## In$_{x}$Ga$_{1-x}$As (x = 0.3125)/In$_{x}$Ga$_{1-x}$Sb (x = 0.3125) heterojunction on GaSb(110)
ML-HSE06+SOC results
remark: this method failed a lab check
electron barrier from In$_{0.3125}$Ga$_{0.6875}$As into In$_{0.3125}$Ga$_{0.6875}$Sb: 1.0 eV

## Zr$_{3}$Cd electrode on HfO$_{2}$
ML-DFT-r2SCAN results
remark: a learned potential made the glass
unrelaxed W$_{sep}$: 2.8 J/m^2

## Sb$_{2}$GdPd$_{3}$O$_{8}$ (P-1, no. 2)
ML-r²SCAN+U results
remark: without LO-TO splitting
highest Γ-point phonon frequency: 711 1/cm

## Ba3Lu4O9 (R3)
ML-DFT-HSE06 results
static dielectric constant ε$_{0}$: 28

## amorphous SiO$_{2}$/HfO$_{2}$ interface modified by an oxide layer of 50 at.% Mo and 50 at.% Ta on a cation basis
ML-DFT-r2SCAN results
remark: a learned potential made the glass; this method failed a lab check; the HfO2 is largely crystalline
ΔVt: -0.29 V

## amorphous Sb45Al29Ti26 oxynitride with 33% N
ML-DFT-HSE06 results
remark: a learned potential made the glass
predicted bandgap with tail states: 2.8 eV

## Rb$_{4}$As$_{2}$O$_{7}$ (P-3m1, no. 164)
ML-DFT-r2SCAN results
electronic contribution to the dielectric constant from r2SCAN: 2.5

## Tb$_{0.9}$Hf$_{0.1}$O$_{1.55}$ deposited on Ge
ML-r²SCAN with hybrid band edges, after melting in r²SCAN results
remark: this method failed a lab check; 4f levels left out
conduction band offset (CBO, Tb$_{0.9}$Hf$_{0.1}$O$_{1.55}$ relative to Ge): 2.5 eV

## TiCuGe (P4/nmm, no. 129), (001) face
ML-DFT-r2SCAN results
surface energy σ: 1.7 J/m^2

## SnGeN$_{2}$ (I-42d, no. 122), (101) face
ML-RPBE results
RPBE-calculated adsorption energy E$_{ads}$ for CO: -0.8 eV

## InNa$_{3}$P$_{2}$ (P2$_{1}$/c, no. 14), Na self-interstitial (Na$_{\mathrm{i}}$)
ML-DD-RSH-CAM results
remark: further charges may be stable
(1+/0) CTL above the VBM: 1.7 eV

## Ni$_{6}$HgO$_{7}$ (P-3m1, no. 164)
ML-r²SCAN+U results
static dielectric constant ε$_{0}$: 14